Machine-learning estimates, not calculations

When P63/mmc Sr(0001) on Pnma MgB4(100) is calculated with surrogate r²SCAN+rVV10 (remark: this method failed a lab check: work of separation), the work of separation is 1.7 J/m².
When η′-Cu6Sn5 (110) grown on hexagonal ZrNi3 (10-10) is calculated with surrogate r²SCAN+rVV10, the work of separation is 3.3 J/m².
When rhombohedral NaInS2 (10-14) grown on cubic AlP (100) is calculated with surrogate r²SCAN+rVV10, the work of separation is 1.1 J/m².
We ran surrogate r²SCAN+rVV10 on P63/mmc NbSe2(0001) on P42/mmc PtS(101) (remark: this method failed a lab check: work of separation) and found that its work of separation is 0.5 J/m².
When fcc Pt (111) grown on orthorhombic LaCrO3 (110) is calculated with surrogate r²SCAN+rVV10 (remark: this method failed a lab check: work of separation), the work of separation is 1.4 J/m².
When fcc Pt (100) grown on tetragonal WSi2 (001) is calculated with surrogate r²SCAN+rVV10, the work of separation is 5.3 J/m².
We ran surrogate r²SCAN+rVV10 on antifluorite Rh2P (111) grown on rhombohedral Pt2Te3 (0001) and found that its work of separation is 1.6 J/m².
When tetragonal YSi2 (001) grown on hexagonal SrCuAs (10-10) is calculated with surrogate r²SCAN+rVV10 (remark: this method failed a lab check: work of separation), the work of separation is 1.3 J/m².